These calculated values have been blurred a little, so none is exact

Substitutional C on the S site neighboring substitutional C on the S site (C_S–C_S) in 2H-MoS2 was studied in approximate HSE06, where its ε(−/2−) − E_v equals 0.86 eV.
Be on Ga's site next to C on O's site in β-Ga2O3 [C2/m] was studied in approximate HSE06 (remark: Be_Ga–C_O(+5) has rearranged away from the named sites; Be_Ga–C_O(+5) may not be converged), where its pair binding energy (energy cost of separating the pair) for (Be_Ga–C_O) (q = +5) formed from Be_Ga (q = +1) + C_O (q = +4) equals 5.22 eV.
Pt on Si's site next to interstitial H in diamond cubic Si [Fd-3m] was studied in approximate HSE06, where its pair binding energy (energy cost of separating the pair) for (Pt_Si–H_i) (q = 0) formed from Pt_Si (q = -1) + H_i (q = +1) equals 1.92 eV.
Substitutional Y on the Zr site neighboring substitutional Al on the Zr site (Y_Zr–Al_Zr) in HfZrO4 [Pc] (ordered alloy structure) was studied in approximate HSE06, where its pair binding energy (energy cost of separating the pair) for (Al_Zr–Y_Zr) (q = -2) formed from Al_Zr (q = -1) + Y_Zr (q = -1) equals -0.01 eV.
Ta on Hf's site in HfO2 [Pca21] was studied in approximate HSE06, where its acceptor ionization energy (0/−) equals 5.44 eV.
Diffusion of interstitial Al in InP [F-43m] (zinc-blende, 1+ charge state) was studied in approximate r²SCAN, where its three-dimensional migration energy equals 0.63 eV.
The H interstitial neighboring substitutional N on the O site (H_i–N_O) in rhombohedral LaAlO3 [R-3c] was studied in approximate HSE06, where its ε(0/2−) − E_v equals 5.76 eV.
A missing In atom neighboring substitutional Si on the In site (v_In–Si_In) in CuAu-I ordered InGaAs2 (ordered alloy structure) was studied in approximate HSE06 (remark: v_In can rearrange into a lower defect), where its pair binding energy (energy cost of separating the pair) for (Si_In–v_In) (q = 0) formed from Si_In (q = +1) + v_In (q = -1) equals 0.21 eV.
Within approximate r²SCAN, diffusion of interstitial Ca in SiGe [F-43m] (ordered zinc-blende, 2+ charge state) is found to have a three-dimensional migration energy of 1.35 eV.
Within approximate HSE06, a missing Zn atom neighboring substitutional Li on the Zn site (v_Zn–Li_Zn) in sphalerite ZnSe (remark: Li_Zn–v_Zn can rearrange into a lower defect) is found to have an acceptor ionization energy (0/−) of 0.2 eV.
Diffusion of interstitial Ge in AlN [P63mc] (wurtzite, neutral charge state) was studied in approximate HSE06, where its (0 0 1) in-plane migration barrier equals 1.56 eV.
Al on Ga's site next to Mn on Ga's site in wurtzite GaN [P63mc] was studied in approximate HSE06, where its pair binding energy (energy cost of separating the pair) for neutral pair from neutral constituents equals 0.12 eV.
Within approximate HSE06, the Cu interstitial neighboring substitutional N on the O site (Cu_i–N_O) in α-quartz SiO2 (remark: the host may rearrange around N_O–Cu_i(-2); the host may rearrange around Cu_i(-1)) is found to have a pair binding energy (energy cost of separating the pair) for (N_O–Cu_i) (q = -2) formed from N_O (q = -1) + Cu_i (q = -1) of 0.29 eV.
Diffusion of interstitial In in BN [F-43m] (zinc-blende, 1+ charge state) was studied in approximate r²SCAN, where its three-dimensional migration energy equals 6.66 eV.
Within approximate HSE06, As on Ge's site next to a vacancy of Ge in rutile GeO2 [P42/mnm] (remark: As_Ge–v_Ge(+1) can rearrange into a lower defect; the host may rearrange around As_Ge–v_Ge(+1); As_Ge–v_Ge can rearrange into a lower defect; v_Ge(0) can rearrange into a lower defect; the host may rearrange around v_Ge(0); v_Ge can rearrange into a lower defect) is found to have a pair binding energy (energy cost of separating the pair) for (As_Ge–v_Ge) (q = +1) formed from As_Ge (q = +1) + v_Ge (q = 0) of 0.2 eV.
A missing Ga atom neighboring substitutional Se on the As site (v_Ga–Se_As) in zinc-blende GaAs [F-43m] was studied in approximate HSE06 (remark: v_Ga can rearrange into a lower defect), where its pair binding energy (energy cost of separating the pair) for (Se_As–v_Ga) (q = -2) formed from Se_As (q = +1) + v_Ga (q = -3) equals 0.65 eV.
N migration by the vacancy mechanism in Y2O3 [Ia-3] (bixbyite, on O's site, paired with a vacancy of O, charge +1) was studied in approximate r²SCAN, where its three-dimensional migration energy equals 1.72 eV.
Within approximate r²SCAN, diffusion of interstitial Zn in AlAs [F-43m] (zinc-blende, 2+ charge state) is found to have a three-dimensional migration energy of 0.64 eV.
B on Si's site next to a vacancy of O in HfSiO4 [I41/amd] was studied in approximate HSE06, where its ε(+/0) − E_v equals 5.36 eV.
Antisite Si on the C sublattice neighboring antisite Si on the C sublattice (Si_C–Si_C) in 4H-SiC was studied in approximate HSE06, where its ε(2+/+) − E_v equals 0.82 eV.
The H interstitial neighboring substitutional C on the O site (H_i–C_O) in α-Al2O3 was studied in approximate HSE06 (remark: C_O–H_i(+7) may not be converged; C_O–H_i(+5) may not be converged; the host may rearrange around C_O–H_i(+5)), where its ε(7+/5+) − E_v equals 0.67 eV.
Within approximate HSE06, the H interstitial neighboring substitutional Mg on the Si site (H_i–Mg_Si) in beta-Si3N4 is found to have an acceptor ionization energy (0/−) of 0.74 eV.
Within approximate HSE06, substitutional Zn on the In site neighboring substitutional Si on the In site (Zn_In–Si_In) in bixbyite In2O3 [Ia-3] is found to have a donor ionization energy (+/0) of 1.55 eV.
Within approximate HSE06, substitutional Ti on the Zr site neighboring substitutional Ca on the Zr site (Ti_Zr–Ca_Zr) in monoclinic ZrO2 [P21/c] (remark: the host may rearrange around Ca_Zr–Ti_Zr(0)) is found to have an ε(0/2−) − E_v of 1.05 eV.